Ca3LaSb3 (calcium lanthanum antimonide) (P213) | ML-r²SCAN+rVV10 | me* 1.89 m_e
crystalline Ta3V on amorphous HfO2 with 2 O/nm² between them | ML-r2SCAN (remark: a learned potential made the glass; this method failed a lab check) | gate electrode EWF 3.84 eV
Cs4Cd4BrCl7F4 (P-1) | ML-r²SCAN+rVV10 | me* 0.47 m_e
(1 1 0)-oriented Na2ZnGeSe4 surface (I-42m) | ML-r2SCAN | ionisation energy 4.16 eV
Cu3YTe4 (copper yttrium telluride) (P-4m2) | ML-r²SCAN+rVV10 | modulus of elasticity in shear 12.0 GPa
GaP(001)–PdGe interface | ML-r²SCAN with HSE06 band edges (remark: this method failed a lab check) | barrier height ΦBn 1.33 eV
GeAgIn (P63mc) | ML-r2SCAN | K0 65 GPa
Tl2BeSnSe4 (thallium beryllium tin selenide) (I-4), evaluated at temperature T = 300 K | ML-r2SCAN | κL (isotopically pure) 0.39 W/(m·K)